ML-r²SCAN gives orthorhombic Zn₅SnSe₂O₄ (space group Pnma) an optical dielectric constant of 5.50. ML-r²SCAN gives Tb3WO6(YO3) (space group P21212) an optical dielectric constant of 4.29. ML-HSE gives trigonal CaNb₂O₆ (space group P-31m) an optical dielectric constant of 4.03. ML-HSE predicts that tetragonal Ca₄SbPO (space group I4mm) has an optical dielectric constant of 6.86. ML-r²SCAN gives hexagonal ordered Sc₀.₅In₀.₅N (space group P-6m2) an optical dielectric constant of 7.73. ML-PBEsol+U gives VAs2O6 (space group P-31m) an optical dielectric constant of 5.25. ML-r2SCAN+U and HSE06 predicts that monoclinic Zn₂TiAsO₆ (space group C2/c) has an optical dielectric constant of 4.46. ML-HSE predicts that monoclinic CuAs₂O₆ (space group C2/m) has an optical dielectric constant of 3.93. ML-r2SCAN+U and HSE06 gives triclinic Sr₃Cr₂O₈ (space group P1) an optical dielectric constant of 3.69. ML-HSE predicts that orthorhombic KGaF₄ (space group Pnma) has an optical dielectric constant of 2.00. ML-r²SCAN gives hexagonal GdHS (space group P-6m2) an optical dielectric constant calculated with r2SCAN of 7.38. ML-r²SCAN gives RbKHgO2 (space group I4mm) an optical dielectric constant of 3.02.